Surrogate-model predictions

With estimated HSE06, we obtain for a defect pair of Y on the Si site and an O interstitial in beta-silicon nitride an E_bind (EF at the CBM, > 0 is attractive) of -3.15 eV.
Calculations on a defect pair of Ga on the Cd site and a Fe interstitial in zinc-blende cadmium telluride [No. 216] with ML-predicted HSE06 yield an E_bind (neutral pair from neutral constituents, > 0 is attractive) of 0.11 eV.
Calculations on a defect pair of an As-on-B antisite defect and Ni on the B site in cubic boron arsenide [No. 216] with surrogate HSE06 yield an E_bind ((As_B-Ni_B)^{0} from As_B^{+} + Ni_B^{-}, > 0 is attractive) of 0.51 eV.
Calculations on a defect pair of a substitutional Au atom and a substitutional Sn atom in diamond cubic silicon with ML-predicted HSE06 yield an E_bind (neutral pair from neutral constituents, > 0 is attractive) of 0.22 eV.
With ML-estimated HSE06, we obtain for a defect pair of Zn on the Ga site and an O interstitial in wurtzite gallium nitride [No. 186] an E_bind ((Zn_Ga-O_i)^{3-} from Zn_Ga^{-} + O_i^{2-}, > 0 is attractive) of -0.94 eV.
Calculations on a defect pair of Ga on the Zr site and Zn on the Hf site in HZO [No. 7] (ordered alloy structure) with ML-HSE06 yield an E_bind (neutral pair from neutral constituents, > 0 is attractive) of 0.91 eV.
Calculations on Be on In's site next to Hf on In's site in bixbyite In2O3 [Ia-3] with ML-estimated HSE06 yield an E_bind ((Be_In-Hf_In)^{+} from Be_In^{0} + Hf_In^{+}, > 0 is attractive) of 0.2 eV.
With ML-predicted HSE06, we obtain for a defect pair of La on the Sn site and Mg on the Sn site in cassiterite (tin dioxide) an E_bind ((La_Sn-Mg_Sn)^{2-} from La_Sn^{-} + Mg_Sn^{-}, > 0 is attractive) of 0.33 eV.
With ML-HSE06, we obtain for a defect pair of Mg on the Zr site and a native O interstitial in m-zirconia an E_bind ((Mg_Zr-O_i)^{0} from Mg_Zr^{0} + O_i^{0}, > 0 is attractive) of 1.25 eV.
Calculations on a defect pair of Hf on the Al site and Nb on the Al site in wurtzite aluminum nitride with estimated HSE06 yield an E_bind (EF at midgap, > 0 is attractive) of -0.47 eV.
With ML-HSE06, we obtain for a defect pair of F on the C site and a Si monovacancy in 3C-silicon carbide [No. 216] an E_bind ((F_C-V_Si)^{+} from F_C^{+} + V_Si^{0}, > 0 is attractive) of 3.57 eV.
Calculations on a defect pair of Al on the Si site and Sr on the Si site in alpha-quartz silica with estimated HSE06 yield an E_bind (EF at midgap, > 0 is attractive) of -0.9 eV.
With estimated HSE06, we obtain for Fe on B's site next to S on N's site in BN [F-43m] an E_bind (neutral pair from neutral constituents, > 0 is attractive) of 3.03 eV.
Calculations on a defect pair of a substitutional Sb atom and a Li interstitial in germanium-I with surrogate HSE06 yield an E_bind ((Sb_Ge-Li_i)^{0} from Sb_Ge^{+} + Li_i^{+} + 2 e⁻, > 0 is attractive) of -0.08 eV.
With ML-HSE06, we obtain for N on O's site next to a vacancy of O in HfO2 [Pca21] an E_bind ((N_O-V_O)^{7+} from N_O^{5+} + V_O^{2+}, > 0 is attractive) of -0.8 eV.
Calculations on a defect pair of a substitutional Be atom and an O interstitial in diamond (carbon) with ML-estimated HSE06 yield an E_bind ((Be_C-O_i)^{+} from Be_C^{+} + O_i^{0}, > 0 is attractive) of 4.58 eV.
Calculations on a defect pair of Nb on the Zn site and a K interstitial in cubic zinc telluride with estimated HSE06 yield an E_bind (EF at the CBM, > 0 is attractive) of 0.54 eV.
With ML-estimated HSE06, we obtain for O on Zn's site next to interstitial Li in wurtzite ZnO [P63mc] an E_bind ((O_Zn-Li_i)^{2+} from O_Zn^{+} + Li_i^{+}, > 0 is attractive) of 0.34 eV.
With ML-predicted HSE06, we obtain for a defect pair of a Be monovacancy and a C interstitial in bromellite (beryllium oxide) an E_bind ((V_Be-C_i)^{3+} from V_Be^{-} + C_i^{4+}, > 0 is attractive) of 4.99 eV.
With ML-HSE06, we obtain for a defect pair of Ge on the W site and Li on the W site in 2H-tungsten diselenide an E_bind ((Ge_W-Li_W)^{-} from Ge_W^{0} + Li_W^{-}, > 0 is attractive) of 0.65 eV.
Calculations on a defect pair of an Al-on-O antisite defect and Li on the Al site in corundum (alumina) with ML-HSE06 yield an E_bind (EF at midgap, > 0 is attractive) of 3.13 eV.
With surrogate HSE06, we obtain for a defect pair of Al on the Ge site and Mg on the Ge site in alpha-quartz germanium dioxide [No. 152] an E_bind ((Al_Ge-Mg_Ge)^{2-} from Al_Ge^{-} + Mg_Ge^{-}, > 0 is attractive) of -0.17 eV.
With ML-HSE06, we obtain for a defect pair of Be on the In site and Cd on the Zn site in IGZO [No. 10] (ordered alloy structure) an E_bind ((Be_In-Cd_Zn)^{2+} from Be_In^{+} + Cd_Zn^{+}, > 0 is attractive) of 0.23 eV.
Calculations on a defect pair of B on the Ga site and Fe on the Ga site in β-gallium oxide [No. 12] with ML-predicted HSE06 yield an E_bind ((B_Ga-Fe_Ga)^{2+} from B_Ga^{+} + Fe_Ga^{+}, > 0 is attractive) of -0.01 eV.
With surrogate HSE06, we obtain for a defect pair of Be on the In site and Sn on the In site in CuAu-I ordered InGaAs2 [No. 115] (ordered alloy structure) an E_bind (EF at the CBM, > 0 is attractive) of 0.24 eV.
Calculations on a defect pair of Te on the As site and a N interstitial in zinc-blende gallium arsenide with ML-predicted HSE06 yield an E_bind ((Te_As-N_i)^{+} from Te_As^{+} + N_i^{0}, > 0 is attractive) of 0.05 eV.
Calculations on a defect pair of Cl on the S site and Si on the Mo site in 2H-molybdenum disulfide with ML-estimated HSE06 yield an E_bind ((Cl_S-Si_Mo)^{-} from Cl_S^{+} + Si_Mo^{2-}, > 0 is attractive) of 1.43 eV.
Calculations on a defect pair of Re on the Ti site and Si on the Ti site in tetragonal strontium titanate [No. 140] with surrogate HSE06 yield an E_bind ((Re_Ti-Si_Ti)^{3+} from Re_Ti^{3+} + Si_Ti^{0}, > 0 is attractive) of 0.08 eV.